Surrogate-model predictions

Task: estimate the ML-estimated HSE06 result for the 1NN complex of interstitial Na with an interstitial O atom in monoclinic HfO2.
Answer: equilibrium binding energy at mid-gap 0.95 eV

Q: What does surrogate HSE06 give for Ta replacing an In atom beside Ba in place of one In atom in zinc-blende InP?
A: The energy lowering upon pairing, Ba_In(-1) + Ta_In(+2) → Ba_In–Ta_In(+1) is 0.75 eV.

Task: estimate the estimated HSE06 result for a complex of Ag substituting for La and interstitial O in hexagonal La2O3.
Answer: fixed-charge binding energy for Ag_La(0) + O_i(+1) → Ag_La–O_i(+1) 1.13 eV

Task: estimate the surrogate HSE06 result for Cd on Ga's site next to Zn on Ga's site in wurtzite GaN (space group P63mc).
Answer: binding energy with pair and constituents neutral 0.36 eV

Task: estimate the ML-predicted HSE06 result for H at an interstitial site immediately neighbouring a single C atom replacing Sn in tetragonal SnO.
Answer: stabilization energy of the pair in C_Sn(0) + H_i(+1) → C_Sn–H_i(+1) 1.37 eV

Task: estimate the ML-predicted HSE06 result for Be on the B sublattice next to In on the B sublattice in zinc-blende BAs.
Answer: binding energy for all-neutral constituents 0.2 eV

Q: What does surrogate HSE06 give for one N atom in place of a host C atom immediately neighbouring the O_Si substitutional defect in 4H-SiC (space group P63mc)?
A: The complex binding energy for total charge 0 is 2.19 eV.

Q: What does ML-estimated HSE06 give for substitutional Y on the Ge site adjacent to Mn on the Ge sublattice in quartz-type GeO2?
A: The pair binding energy (Mn_Ge(+1) + Y_Ge(0) → Mn_Ge–Y_Ge(+1)) is 0.8 eV.

Task: estimate the ML-predicted HSE06 result for a complex of cadmium substituting for aluminum and hafnium at an aluminum site in wurtzite AlN.
Answer: equilibrium binding energy at the conduction band's bottom 0.08 eV

Task: estimate the ML-HSE06 result for Al on O's site next to Li on Al's site in α-Al2O3.
Answer: binding energy, neutral complex from neutral partners 8.05 eV

Q: What does ML-HSE06 give for As substituting for Si and the Cr interstitial on neighbouring sites in silicon?
A: The pair binding energy at total charge 0 is 0.16 eV.

Task: estimate the ML-DFT-HSE06 result for a pair made of a vanadium interstitial defect and an yttrium-for-gallium substitution in β-Ga₂O₃.
Answer: pairing energy (isolated defects minus complex) for Y_Ga⁰ + vanadiumᵢ⁰ ⇌ (Y_Ga-vanadiumᵢ)⁰ 0.23 eV